Machine-learning estimates, not calculations

4H-SiC (space group P63mc), complex of an extra Li atom between lattice sites and Mg occupying one Si site at nearest-neighbour separation
functional: estimated HSE06
remark: shallow levels aren't counted
0/-1 transition level relative to the CBM (downward): 2.46 eV

HfO2 (space group Pca21), Lu on Hf's site next to interstitial O
functional: ML-predicted HSE06
remark: shallow levels aren't counted
depth of the +1/-1 level below the CBM: 4.92 eV